Surrogate-model predictions

crystal	symmetry	system	theory	migration barrier [eV]
Si3N4	P63/m	Zn migration by the interstitial mechanism, β-phase, charge +2	surrogate r²SCAN	0.03
wurtzite beryllia	P6$_{3}$mc, hexagonal	S$_{\mathrm{i}}$ diffusion, 2+ charge state	estimated r²SCAN	2.05